Machine-learning estimates, not calculations

At the ML-predicted r2SCAN+rVV10 level, C2/m Sc2Si2O7(010) on Fm-3m NaCl(110) shows a work of separation (WoS) of 0.74 J/m². According to ML-predicted r2SCAN+rVV10, Im-3m V(110) on Pm-3m TiTc(111) has a work of separation (WoS) of 5.53 J/m². At the ML-predicted r2SCAN+rVV10 level, cubic RhSi(110) on scheelite-type CaZnF4(101) (remark: this method failed a lab check: work of separation) shows a work of separation (WoS) of 1.1 J/m². According to ML-predicted r2SCAN+rVV10, Pm-3m FeCo(110) on Pm-3m AuZn(110) has a work of separation (WoS) of 3.39 J/m². At the ML-predicted r2SCAN+rVV10 level, tetragonal Fe2B(101) on TiSi2(010) [Fddd] shows a work of separation (WoS) of 3.35 J/m². According to ML-predicted r2SCAN+rVV10, Cu3Au-type VIr3(100) on monoclinic TaAs2(20-1) has a work of separation (WoS) of 3.92 J/m². According to ML-predicted r2SCAN+rVV10, In(101)/Y2SiO5(001) (remark: this method failed a lab check: a work of adhesion's change between two substrates) has an interfacial cleavage energy of 0.76 J/m². At the ML-predicted r2SCAN+rVV10 level, Fm-3m Co(100) on C2/c Ta2O5(110) (remark: this method failed a lab check: work of separation) shows a work of separation (WoS) of 1.15 J/m².